Values estimated by a neural network (not simulated directly).

ML-r2SCAN+rVV10 gives In38Ge14Sb7S41 glass (remark: a learned potential made the glass) a formation energy of -0.37 eV/atom. ML-r2SCAN gives Pd57B30P13 glass (remark: a learned potential made the glass) a formation energy of -0.14 eV/atom. ML-r2SCAN predicts that amorphous Ta63P32Co5 (remark: a learned potential made the glass) has a formation energy of -0.47 eV/atom. ML-r2SCAN+rVV10 gives 62SiO2·38MgO glass (remark: a learned potential made the glass) a formation energy of -2.97 eV/atom.